Surrogate-model predictions

With ML-estimated DFT-HSE06, we obtain for Hf migration by the interstitial mechanism in ZnTe (space group F-43m) (zinc-blende, charge +4) a migration barrier of 1.67 eV.
Calculations on Y on Zr's site next to a vacancy of Hf in HfZrO4 (space group Pc) (an ordered alloy) with ML-predicted DFT-HSE06 yield a binding energy of the complex ((Y_Zr–Va_Hf)^{+1} formed from Y_Zr^{+1} + Va_Hf^{0}, energy cost of separating the pair) of 1.23 eV.
With surrogate DFT-HSE06, we obtain for a Zn–N defect pair (Zn_C–N_i) in 4H-SiC (space group #186) a binding energy of the complex ((Zn_C–N_i)^{0} formed from Zn_C^{0} + N_i^{0}, energy cost of separating the pair) of 1.9 eV.
With surrogate DFT-HSE06, we obtain for a Mn–Re defect pair (Mn_Ga–Re_Ga) in beta-Ga2O3 (space group #12) (remark: shallow levels aren't counted) a (+4/+3) charge transition level above the VBM of 1.03 eV.